{"formula": "BaHfTe2", "sg": "Pmmn", "case": "(012) surface", "xc": "ML-r2SCAN+D4", "surface energy γ [J/m²]": 0.5}
{"formula": "1L-HfSe2 supported on TiSe2", "xc": "ML-r2SCAN+rVV10", "unrelaxed work of separation W_sep [J/m²]": 0.3}
{"formula": "a-ScSbSe (atomic ratio Sc:Sb:Se = 7:64:29)", "xc": "ML-r2SCAN with HSE06's shift", "remark": "a learned potential made the glass; this method failed a lab check", "predicted Tauc optical gap [eV]": 0.5}
{"formula": "rhombohedral Ba3Nb2O8(0001) on top of orthorhombic InOF(111)", "xc": "ML-r2SCAN+rVV10 with HSE06 band edges", "valence-band edge of Ba3Nb2O8 above that of InOF [eV]": 1.1}
{"formula": "indium vanadate", "sg": "P2/c, No. 13", "case": "Mn substituting for In", "xc": "ML-DD-RSH-CAM", "remark": "further charges may be stable", "charge-state transition level (1+/0) referenced to the VBM [eV]": 1.4}
{"formula": "InAs0.6875P0.3125–In0.625Al0.125Ga0.25As heterointerface, (110) orientation, at the in-plane lattice constant of InAs0.25P0.75", "xc": "ML-HSE06+SOC", "remark": "this method failed a lab check", "conduction-band edge of In0.625Al0.125Ga0.25As above that of InAs0.6875P0.3125 [eV]": 0.0}
{"formula": "V2Ga6Pt23", "sg": "P3m1, No. 156", "xc": "ML-r²SCAN", "E_f [eV per atom]": -0.5}
{"formula": "amorphous Sb57Ge8Te35", "xc": "ML-r2SCAN+rVV10", "remark": "a learned potential made the glass", "mass density (ρ) [g/cm^3]": 6.0}
{"formula": "amorphous Al56P37Co7 oxide", "xc": "ML-r2SCAN with HSE06's shift", "remark": "a learned potential made the glass; this method failed a lab check", "predicted Tauc optical gap [eV]": 5.2}
{"formula": "diiron arsenide", "sg": "P4/nmm, No. 129", "xc": "ML-r²SCAN", "plasma frequency [eV]": 3.6}
{"formula": "Ca2MgO3", "sg": "P-3m1", "xc": "ML-r²SCAN", "direction-averaged phonon thermal conductivity of the isotopically pure crystal at 300 K from the Boltzmann transport equation with r2SCAN [W/m-K]": 11}
{"formula": "HgZn3Te4", "sg": "P-43m, No. 215", "case": "Zn hopping between interstitial positions, ion charge: 2, path: the easiest", "xc": "ML-HSE06 on a learned potential's paths", "migration energy [eV]": 0.6}
{"formula": "Y3Zn4Al2", "sg": "C2/m, No. 12", "xc": "ML-r²SCAN", "bulk modulus B_0 [GPa]": 75}
{"formula": "Si0.03125Ge0.96875–In0.1875Ga0.8125P heterointerface, (110) orientation, at the in-plane lattice constant of GaAs", "xc": "ML-HSE06+SOC", "remark": "this method failed a lab check", "valence-band edge of Si0.03125Ge0.96875 above that of In0.1875Ga0.8125P [eV]": 0.9}
{"formula": "AgGaO2", "sg": "Pna21", "case": "Si on Ga's site", "xc": "ML-HSE06", "remark": "further charges may be stable", "charge-state transition level (1+/0) referenced to the VBM [eV]": 1.7}
{"formula": "calcium carbonate", "sg": "Cmcm, No. 63", "xc": "ML-HSE06", "remark": "without LO-TO splitting", "highest phonon wavenumber at q = 0 (without LO–TO splitting) [cm^-1]": 1592}
{"formula": "Na2CoV2O7", "sg": "P42/mnm, No. 136", "xc": "ML-HSE06", "predicted energy band gap [eV]": 3.7}
{"formula": "niobium magnesium lanthanum oxynitride glass (Nb₀.₆₉Mg₀.₂₄La₀.₀₇O₁.₆₃₇N₀.₂₈₉)", "xc": "ML-r2SCAN+rVV10", "remark": "a learned potential made the glass", "energy of formation from the elements [eV per atom]": -2.7}
{"formula": "BiSb2Te4", "sg": "R-3m, No. 166", "case": "(0001) face", "xc": "ML-r2SCAN+rVV10", "workfunction [eV]": 4.3}
{"formula": "Ge16H12BrNO", "sg": "P-1, No. 2", "xc": "ML-r2SCAN+rVV10", "conduction-band effective mass [m0]": 0.6}
{"formula": "CaCuScSe3", "sg": "P21/m", "xc": "ML-r²SCAN", "effective hole mass [m0]": 0.9}
{"formula": "P63/mmc Ti2AlC(0001) on P-3m1 SrZn2P2(0001)", "xc": "ML-r2SCAN+rVV10 with HSE06 band edges", "remark": "this method failed a lab check", "electron Schottky barrier [eV]": 0.4}
{"formula": "Cd2BeO3", "sg": "Cmc21, No. 36", "case": "H interstitial, at the defect's most favorable μ limit", "xc": "ML-r2SCAN with HSE06 band edges", "remark": "further charges may be stable", "defect formation energy with E_F halfway between the VBM and CBM [eV]": -0.2}
{"formula": "crystalline Cu3Ta electrode on HfSiO4, with 2 O/nm² at the interface", "xc": "ML-r²SCAN", "remark": "a learned potential made the glass; this method failed a lab check", "effective work function [eV]": 4.5}